Estimated by a model fitted to DFT

## wurtzite AlN (P63mc), Hf on Al's site next to Te on N's site
ML-HSE06 results
binding energy (positive if they attract) (Fermi level at mid-gap): -0.45 eV

## hexagonal boron nitride, substitutional Mg on the B site next to a N vacancy
surrogate HSE06 results
binding energy (positive if they attract) (between neutral defects): 6 eV

## sapphire (aluminium oxide), substitutional Cl on the O site next to substitutional Nb on the Al site
surrogate HSE06 results
remark: shallow levels aren't counted
transition level above valence band (+3/+2): 3.27 eV

## monoclinic ordered Hf0.5Zr0.5O2 (Pc), substitutional C on the Zr site next to substitutional N on the O site, ordered arrangement of the alloy atoms
ML-predicted HSE06 results
remark: shallow levels aren't counted
transition level above valence band (+5/+4): 1.4 eV

## wurtzite gallium mononitride, substitutional C on the N site next to the Cu interstitial
ML-HSE06 results
binding energy (positive if they attract) (C_N(-1) + Cu_i(+1) → C_N–Cu_i(0)): 1.05 eV

## zinc blende ZnTe, interstitial C (C_i) diffusion, doubly positive
estimated r²SCAN results
migration barrier: 0.7 eV

## C-type yttrium(III) oxide, substitutional Be on the Y site next to substitutional Zn on the Y site
estimated HSE06 results
binding energy (positive if they attract) (Be_Y(+1) + Zn_Y(0) → Be_Y–Zn_Y(+1)): 1.18 eV

## rock salt tantalum(IV) carbide, C-vacancy-assisted migration of C-site Mn
estimated r²SCAN results
migration barrier: 4.28 eV

## elemental silicon-I, substitutional S next to the Li interstitial
ML-predicted HSE06 results
remark: shallow levels aren't counted
transition level above valence band (+1/0): 1.05 eV

## β-trisilicon tetranitride, substitutional Be on the Si site next to a Si-on-N antisite
surrogate HSE06 results
binding energy (positive if they attract) (Be_Si(-1) + Si_N(+1) → Be_Si–Si_N(0)): 3.03 eV

## beta-gallia (C2/m), substitutional Be on the Ga site next to the F interstitial
ML-HSE06 results
binding energy (positive if they attract) (Be_Ga(-1) + F_i(0) → Be_Ga–F_i(-1)): 0.62 eV

## zinc blende cadmium(II) telluride, interstitial Si (Si_i) diffusion, net charge +4
ML-estimated r²SCAN results
migration barrier: 1.34 eV

## zinc blende ZnS, interstitial Ge (Ge_i) diffusion, doubly positive
ML-estimated r²SCAN results
migration barrier: 1 eV

## BeO (P63mc), Br migration by the interstitial mechanism, wurtzite, charge +1
ML-estimated HSE06 results
migration barrier: 1.74 eV

## bixbyite scandium(III) oxide, interstitial Pd (Pd_i) diffusion, net charge 0
estimated r²SCAN results
migration barrier: 0.97 eV

## o-hafnium dioxide (Pca21), substitutional Lu on the Hf site next to substitutional Lu on the Hf site
estimated HSE06 results
binding energy (positive if they attract) (Lu_Hf(0) + Lu_Hf(0) → Lu_Hf–Lu_Hf(0)): 0.73 eV

## zinc blende indium monophosphide, substitutional As on the In site next to substitutional F on the P site
estimated HSE06 results
binding energy (positive if they attract) (As_In(0) + F_P(+1) → As_In–F_P(+1)): 1.51 eV

## diamond-cubic Ge (Fd-3m), Sn on Ge's site next to vanadium (V, which isn't a vacancy) on Ge's site
ML-HSE06 results
remark: shallow levels aren't counted
transition level above valence band (+1/-1): 0.46 eV

## rutile tin(IV) oxide, interstitial Bi (Bi_i) diffusion, net charge +5
surrogate HSE06 results
migration barrier: 1.67 eV

## tetragonal HfSiO4 (hafnium(IV) silicate) (I41/amd), substitutional In on the Si site next to an O vacancy
estimated HSE06 results
binding energy (positive if they attract) (between neutral defects): 4.23 eV

## MgO (Fm-3m), K on Mg's site next to interstitial Mn
surrogate HSE06 results
binding energy (positive if they attract) (Fermi level at mid-gap): 0.97 eV

## wurtzite ZnO (P63mc), vacancy of O next to interstitial Zn
surrogate HSE06 results
binding energy (positive if they attract) (Fermi level at mid-gap): 0.13 eV

## alpha-quartz SiO2 (P3221), Ge on Si's site next to O on Si's site
ML-HSE06 results
remark: shallow levels aren't counted
transition level above valence band (+2/+1): 0.5 eV

## bixbyite indium sesquioxide (Ia-3), substitutional Ba on the In site next to substitutional W on the In site
ML-estimated HSE06 results
binding energy (positive if they attract) (between neutral defects): 3.16 eV

## 2H-molybdenum(IV) sulfide (P63/mmc), substitutional Cl on the S site next to substitutional Ge on the Mo site
estimated HSE06 results
remark: shallow levels aren't counted
transition level above valence band (0/-1): 0.25 eV

## 3C-carborundum, substitutional P on the Si site next to substitutional Sb on the C site
estimated HSE06 results
remark: shallow levels aren't counted
transition level above valence band (+2/+1): 1.97 eV

## zinc-blende GaP (F-43m), Ag on Ga's site next to interstitial F
ML-estimated HSE06 results
binding energy (positive if they attract) (between neutral defects): 0.96 eV

## monoclinic InGaZnO4 (indium gallium zinc oxide) (P2/m), In-on-O antisite next to a Ga vacancy, ordered arrangement of the alloy atoms
ML-estimated HSE06 results
binding energy (positive if they attract) (between neutral defects): 7.04 eV

## rutile (titanium(IV) oxide), substitutional Hf on the Ti site next to substitutional K on the Ti site
ML-predicted HSE06 results
binding energy (positive if they attract) (Fermi level at the host's own trapped hole's level): -0.05 eV

## zinc blende Si0.5Ge0.5, substitutional Sc on the Si site next to the Mn interstitial, ordered arrangement of the alloy atoms
ML-HSE06 results
binding energy (positive if they attract) (Fermi level at mid-gap): 0.69 eV

## α-SnO (P4/nmm), N on O's site next to Ti on Sn's site
estimated HSE06 results
binding energy (positive if they attract) (Fermi level at the conduction band's bottom): -0.02 eV

## c-boron monoarsenide, substitutional Cl on the As site next to the H interstitial
ML-HSE06 results
binding energy (positive if they attract) (Fermi level at the valence band's top): 0.62 eV